Predictions of a model fitted to DFT.

ML-r2SCAN+rVV10 predicts that CuSi2Sn3Hg2S8(111) (space group C2/c) has an ionization potential of 5.19 eV.
ML-DFT (r2SCAN) predicts that an amorphous SiO2–HfO2 dielectric stack whose aluminum oxide interlayer contains 10.9×10¹⁴ cations per square centimetre (remark: a learned potential made the glass; this method failed a lab check; the HfO2 is largely crystalline) has a threshold shift of 0.200 V.
ML-r2SCAN+rVV10 predicts that tantalum nitride (10−11) (ε-TaN structure) with a niobium(110) overlayer (remark: this method failed a lab check) has a work of separation of 4.03 J/m².
ML-DFT (r2SCAN) predicts that CsK7Ca8Al8O24 (space group P213) has a mean lattice thermal conductivity with one isotope of each element at 300 K by the Boltzmann equation in r2SCAN of 1.30 W/(m K).
ML-r2SCAN+rVV10 with HSE06 band edges predicts that a Cd_Mg center in ordered Mg0.75Cd0.25Br2 (space group R-3m) (remark: further charges may be stable) has a transition level above valence band (+1/0) of 0.42 eV.
ML-DFT (r2SCAN) gives the K impurity in Pd at T = 900 K a free energy of segregation to grain boundaries of -0.90 eV.
ML-DFT (r2SCAN) predicts that TiAcKS4 (space group P21/m) has an electronic permittivity by r2SCAN of 4.56.
ML-DFT (r2SCAN) predicts that NaRb3P2O7 (space group R3m) has a mean electron effective mass of 0.51 electron masses.
ML-DFT (r2SCAN) gives Ca2NbAlSi4Pt2 (space group Cmcm) a plasma frequency of 3.10 eV.
ML-hybrid DFT (HSE06) predicts that Al2GeO5(101) (space group Pnma) (from the bulk band edges) has an ionization potential of 8.87 eV.
ML-r2SCAN with hybrid band edges gives a Tm0.9Dy0.1O1.5/gallium nitride stack (remark: a learned potential made the glass; this method failed a lab check; 4f levels left out) an electron barrier of 1.34 eV.
ML-r2SCAN+rVV10 predicts that amorphous Si55Se9Te36 (remark: a learned potential made the glass) has a density of 3.83 g/cm³.
ML-DFT (r2SCAN) predicts that Ca2GdSbO6 (space group P21/c) has an estimated band gap of 4.39 eV.
ML-r2SCAN+rVV10 gives scandium borate (10-14) (R-3c) grown on copper germanium selenide (010) (Cc) (remark: this method failed a lab check) a work of separation of 0.72 J/m².
ML-DFT (r2SCAN) predicts that AlMo/alumina, with 2 interfacial O atoms per nm² (remark: a learned potential made the glass; this method failed a lab check) has an effective work function of 3.98 eV.
ML-DFT (r2SCAN) predicts that Ni20Hg3P6 (space group Amm2) (remark: without LO-TO splitting) has a highest zone-center phonon frequency of 447 cm⁻¹.
ML-hybrid DFT (HSE06) predicts that PbGeO3(100) (space group P21/c) (from the bulk band edges) has an ionization potential of 5.90 eV.
an ML model of the study of a defect (r2SCAN, against HSE06's band edges) predicts that interstitial Mg in SnO2 (space group P42/mnm) (remark: further charges may be stable) has a defect's formation energy in mid-gap, under the growth that favours it of -0.68 eV.
ML-DFT (r2SCAN) predicts that InAgCu2S4 (space group I-42m) has a plasma frequency of 3.23 eV.
ML-r2SCAN+rVV10 gives C11H8I2CuN2O (space group P-1) a hole mass of 7.7 m_e.
ML-DFT (r2SCAN) predicts that largely disordered BeRh on amorphous Al2O3 (remark: a learned potential made the glass; this method failed a lab check) has an effective work function of 4.43 eV.
ML-DFT (r2SCAN) predicts that Pa2BaRb2O7 (space group I4/mmm) has an estimated band gap of 3.48 eV.
ML-DFT (r2SCAN) predicts that the a-SiO2/a-HfO2 interface with Ag–In oxide interlayer (cation ratio 50:50) (remark: a learned potential made the glass; this method failed a lab check; the HfO2 is largely crystalline) has a threshold shift of -0.675 V.
ML-r2SCAN with HSE06's shift gives amorphous B0.46Bi0.43Ge0.11O1.56 (remark: a learned potential made the glass; this method failed a lab check) an estimated Tauc gap of 4.07 eV.